{"formula": "CrP₂/c-BN(110) stack", "xc": "ML-r2SCAN with HSE06 band edges", "remark": "this method failed a lab check", "electron barrier [eV]": 3.06}
{"formula": "β-Ga₁.₇₅In₀.₂₅O₃–β-Ga₀.₇₅Al₁.₂₅O₃ heterointerface on a (001) β-Al₁.₂₅In₀.₅Ga₀.₂₅O₃ substrate", "xc": "an ML model of a dielectric-dependent hybrid+SOC", "remark": "this method failed a lab check", "electron barrier from the first layer into the second [eV]": 1.22}
{"formula": "CuBSe₂", "sg": "I4̄2d, tetragonal", "case": "B_Se defect", "xc": "ML-HSE06 hybrid DFT", "remark": "further charges may be stable", "transition level above valence band (0/-1) [eV]": 0.46}
{"formula": "Im-3m Ta(111) on Pna21 ZnSiN2(010), fit 2", "xc": "ML-r2SCAN+rVV10", "remark": "this method failed a lab check", "work of separation [J/m²]": 3.12}
{"formula": "GeO(SeO₃)", "sg": "Pnma, orthorhombic", "xc": "ML-r2SCAN meta-GGA", "electronic permittivity": 3.64}
{"formula": "graphite/monolayer α-In₂Se₃ (octahedral In down)", "xc": "ML-r2SCAN+rVV10", "unrelaxed work of separation [J/m²]": 0.32}
{"formula": "TaW₃N₆", "sg": "P3̄1m, trigonal", "case": "v_Ta× defect, Ta-rich limit", "xc": "ML-r2SCAN meta-GGA", "formation energy [eV]": 4.11}
{"formula": "ScWGe₂", "sg": "Immm, orthorhombic", "xc": "ML-r2SCAN meta-GGA", "formation energy [eV/atom]": -0.36}
{"formula": "PbCd₂HfO₆", "sg": "R3, rhombohedral", "xc": "ML-r2SCAN meta-GGA", "electronic permittivity by r2SCAN": 5.20}
{"formula": "amorphous Ga22Ge9Te69", "xc": "an ML model of a learned potential", "density [g/cm³]": 5.28}
{"formula": "amorphous Zn63Ta33P4 oxide", "xc": "ML-r2SCAN meta-GGA", "remark": "a learned potential made the glass", "static dielectric constant": 15.3}
{"formula": "Ba₃FeScO₆", "sg": "R3̄c, rhombohedral", "case": "evaluated at temperature T = 300 K", "xc": "ML-r2SCAN+U", "isotopically pure lattice thermal conductivity [W/(m K)]": 4.7}
{"formula": "Rb3InSb2O2Se4", "sg": "P2/m", "xc": "ML-r2SCAN meta-GGA", "electronic permittivity": 5.55}
{"formula": "tetragonal CuAlS₂(101) covered by monoclinic Nb₂Se(100)", "xc": "ML-r2SCAN+rVV10", "remark": "this method failed a lab check", "work of separation [J/m²]": 1.06}
{"formula": "lanthanum copper oxyselenide", "sg": "P4/nmm, tetragonal", "xc": "ML-r2SCAN meta-GGA", "static dielectric constant": 19.6}
{"formula": "amorphous Sc0.8Ga0.2O0.91P0.39 on 4H-SiC", "xc": "ML-r2SCAN with hybrid band edges", "remark": "a learned potential made the glass; this method failed a lab check", "electron barrier [eV]": 0.18}